ML estimates for possibly hypothetical materials

formula; space group; functional; E_surf [J/m2]
monoclinic Zn3Ni2S5(1 0 -3); P21, no. 4; ML-r²SCAN; 0.59